Estimated by a model fitted to DFT

Formula & Symmetry & System & Theory & Remark & Result \\
\hline
monoclinic HfO2 & - & complex of a rhenium atom occupying a hafnium site and zirconium on the hafnium site & estimated HSE06 & shallow levels aren't counted & transition level above valence band (0/-1) 4.83 eV \\
wurtzite GaN & - & interstitial F atom in the first coordination shell of the Ga interstitial & ML-HSE06 & shallow levels aren't counted & transition level for +2/0 relative to the VBM 2.57 eV \\
zinc-blende GaAs & - & 1NN complex of Cu at an interstitial site with F at a site normally held by As & ML-estimated HSE06 & shallow levels aren't counted & location of ε(+3/+1) above the valence band edge 0.22 eV \\
θ-Al2O3 & C2/m & 1NN complex of an interstitial Na atom with the C_i defect & ML-HSE06 & shallow levels aren't counted & +4/+3 level, VBM-referenced 0.18 eV \\
4H-SiC & - & substitutional Ge on the C site and substitutional S on the C site side by side & estimated HSE06 & shallow levels aren't counted & ε(+2/+1) − E_V 2.6 eV \\
zinc-blende ZnSe & - & N on Se's site next to W on Zn's site & ML-estimated HSE06 & shallow levels aren't counted & E(0/-1) − E_VBM 2.1 eV \\
zinc-blende GaSb & F-43m & vacancy on the Sb sublattice next to one Re atom in place of a host Ga atom & ML-predicted HSE06 & shallow levels aren't counted & -1/-2 level relative to the VBM 0.74 eV \\
C-type Sc2O3 & - & substitutional Hf on the Sc site paired with N at a site normally held by O at nearest-neighbour distance & ML-HSE06 & shallow levels aren't counted & transition level above valence band (+5/+3) 1.01 eV \\
wurtzite AlN & P63mc & carbon atom at an interstitial site paired with a lithium interstitial & ML-estimated HSE06 & shallow levels aren't counted & +1/0 thermodynamic level (from VBM) 2.87 eV \\
Hf0.5Zr0.5O2 in hafnia's polar orthorhombic form, with Hf and Zr in alternate (001) planes & - & As on Hf's site next to Ga on O's site & ML-predicted HSE06 & shallow levels aren't counted & -5/-6 charge-state transition energy above the VBM 5.32 eV \\
beta-Si3N4 & P63/m & Ta-on-Si substitution directly beside B on the Si sublattice & ML-predicted HSE06 & shallow levels aren't counted & location of ε(0/-1) above the valence band edge 4.32 eV \\
diamond & - & Mg atom occupying a C site next to interstitial Li & surrogate HSE06 & shallow levels aren't counted & ε(+1/0) referenced to the valence band edge 1.39 eV \\
CuAu-I ordered InGaAs2 & - & Li-on-Ga substitution and the C-on-As substitution on neighbouring sites, an ordered alloy & ML-predicted HSE06 & shallow levels aren't counted & thermodynamic 0/-1 level above the valence band 0.13 eV \\
hexagonal La2O3 & - & complex of a Cl atom occupying an O site and O substituting for La & ML-predicted HSE06 & shallow levels aren't counted & transition level for +5/+4 relative to the VBM 0 eV \\
rutile SnO2 & - & nearest-neighbour pair of the H interstitial and the B_Sn substitutional defect & ML-predicted HSE06 & shallow levels aren't counted & +2/+1 thermodynamic level (from VBM) 0.17 eV \\
hexagonal BN & - & Se atom occupying a N site beside Li on the B site & ML-HSE06 & shallow levels aren't counted & location of ε(+1/0) above the valence band edge 1.55 eV \\